Output of a DFT surrogate for known or invented materials (not simulated directly).

Within ML-r²SCAN+rVV10, TaAg$_{2}$SbO$_{6}$ (P2$_{1}$) is found to have an electron effective mass of 0.40 mₑ.
Within ML-r²SCAN, PbAgO2Cl (Cmcm) is found to have an electron effective mass of 0.49 mₑ.
Within ML-r²SCAN+rVV10, C7H5BrN2S (P-1) is found to have an electron effective mass of 4.9 mₑ.
InCdRbCl$_{6}$ (C2) was studied in ML-r²SCAN+rVV10, where its electron effective mass equals 0.75 mₑ.
Within ML-r²SCAN, C$_{10}$H$_{10}$N$_{5}$O$_{6}$V (P$\bar{1}$) is found to have an electron effective mass of 8.5 mₑ.
Within ML-r²SCAN+rVV10, TlCs$_{4}$I$_{5}$ (I4/m) is found to have an electron effective mass of 0.71 mₑ.
Within ML-r²SCAN+U, Ge$_{2}$V$_{3}$P$_{6}$TeO$_{24}$ (R3) is found to have an electron effective mass of 18.7 mₑ.
Within ML-HSE06 with spin-orbit coupling where it matters, over all directions, InGa(BO3)2 (R-3) is found to have an electron effective mass of 0.48 mₑ.
Within ML-r²SCAN, Ag3Ga2BSe6 (I-4) is found to have an electron effective mass of 0.132 mₑ.
Al$_{4}$CsFr$_{3}$As$_{4}$At$_{24}$ (P$\bar{1}$) was studied in ML-r²SCAN+U, where its electron effective mass equals 0.98 mₑ.
Within ML-r²SCAN+rVV10, C6H8CuN10O2 (P21/c) is found to have an electron effective mass of 22.7 mₑ.
RbCO$_{2}$N$_{4}$ (C2/c) was studied in ML-r²SCAN, where its electron effective mass equals 11.7 mₑ.
TaNaSiO$_{5}$ (C2/c) was studied in ML-r²SCAN+rVV10, where its electron effective mass equals 1.22 mₑ.
ordered Th$_{2}$Zr$_{0.5}$Ti$_{0.5}$S$_{3}$O$_{3}$ (C2/m) was studied in ML-r²SCAN, without spin-orbit coupling, over all directions, where its electron effective mass equals 1.34 mₑ.
Within ML-r²SCAN+U, NiCdCs$_{2}$F$_{6}$ (Fm$\bar{3}$m) is found to have an electron effective mass of 0.56 mₑ.
Mn$_{2}$CaP$_{2}$ (P$\bar{3}$m1) was studied in ML-r²SCAN, where its electron effective mass equals 0.92 mₑ.
Within ML-r²SCAN+rVV10, RhNa$_{2}$TlBr$_{6}$ (I4) is found to have an electron effective mass of 1.05 mₑ.
AuFr$_{5}$I$_{4}$ (I4/m) was studied in ML-r²SCAN+rVV10, where its electron effective mass equals 0.72 mₑ.
Mn$_{6}$H$_{6}$CdINO$_{3}$ (P$\bar{1}$) was studied in ML-r²SCAN+rVV10, where its electron effective mass equals 0.89 mₑ.
Within ML-r²SCAN+U, PdMo$_{2}$BaF$_{12}$ (P$\bar{1}$) is found to have an electron effective mass of 24.5 mₑ.
PuZrBr5Cl (P21) was studied in ML-r²SCAN+rVV10, where its electron effective mass equals 6.8 mₑ.
CH$_{5}$NTeZn (Pbca) was studied in ML-r²SCAN, where its electron effective mass equals 0.52 mₑ.
SnNaO$_{3}$ (Pca2$_{1}$) was studied in ML-r²SCAN+rVV10, where its electron effective mass equals 1.10 mₑ.
Lu$_{4}$Ca$_{3}$O$_{9}$ (R3) was studied in ML-r²SCAN, where its electron effective mass equals 0.48 mₑ.